Surrogate-model predictions

| Formula | Method | Remark | Ideal work of separation [J/m²] |
|---|---|---|---|
| P4/nmm BaHI(001) on Fm-3m ScN(100) | estimated r²SCAN+rVV10 | - | 0.32 |
| Pm-3m TiIr3(100) on I-42d MgGeAs2(001) | estimated r²SCAN+rVV10 | this method failed a lab check: work of separation | 3.38 |
| ScPt(110) [Pm-3m] on top of Hf(0001) [P6_3/mmc] | estimated r²SCAN+rVV10 | - | 3.38 |
| TmAu(110) [Pm-3m] on top of ScNiSb(110) [F-43m] | estimated r²SCAN+rVV10 | this method failed a lab check: work of separation | 2.3 |
| Pm-3m ScRh3(111) on Pm-3m NbRh3(111) | estimated r²SCAN+rVV10 | - | 5.26 |
| Pd2Ge(10-10) [P-62m] on top of Hf(10-10) [P6_3/mmc] | estimated r²SCAN+rVV10 | - | 4.2 |
| LiTl(100) [Pm-3m] on top of Rb2SnCl6(110) [Fm-3m] | estimated r²SCAN+rVV10 | this method failed a lab check: work of separation | 1.43 |
| Zr9S2(001) [I4_1/amd] on top of K2PtCl4(001) [P4/mmm] | estimated r²SCAN+rVV10 | this method failed a lab check: work of separation | 1.57 |